Predictions of a model fitted to DFT for possibly hypothetical materials

[ML-r2SCAN+rVV10 with HSE06 band edges] Re(10-11) (P63/mmc)/GaP(110) (F-43m) contact (remark: this method failed a lab check): electron barrier = 1.0 eV
[ML-r²SCAN] NaCu3Zr2O6 (P63/mcm): estimated band gap = 2.6 eV
[ML-r2SCAN+U] B2VO4 (Imma), neutral O vacancy, O-rich: defect formation energy = 6.1 eV
[an ML model of a learned potential] Si14As55Se31 glass: density = 3.9 g/cm³
[ML-r²SCAN] Sr2TlB3S8 (I41/a), temperature: 300 K: isotopically pure lattice thermal conductivity = 0.7 W/(m K)
[ML-r²SCAN] CaGe2O5 (P-1): shear modulus = 71 GPa
[ML-r²SCAN] CdGa3PtSe5 (P-1): shear modulus = 16 GPa
[ML-r²SCAN] Cu15CrAl4 (P4/mmm), (103) surface: surface energy = 1.7 J/m2
[ML-HSE06+SOC] In0.3125Ga0.6875As/Al0.875Ga0.125As0.875P0.125 on AlAs(001) (remark: this method failed a lab check): electron barrier from the first layer into the second = 0.4 eV
[ML-r²SCAN] YOsSi3 (I4mm): estimated band gap = 0.0 eV
[an ML model of a dielectric-dependent hybrid+SOC] KTa0.5Nb0.5O3/Sr0.5Pb0.5TiO3 on NaTa0.25Sb0.75O3(001) (remark: this method failed a lab check): hole barrier from the first layer into the second = -1.4 eV
[ML-r²SCAN] BaMg2O3 (Immm), (010) surface: surface energy = 1.0 J/m2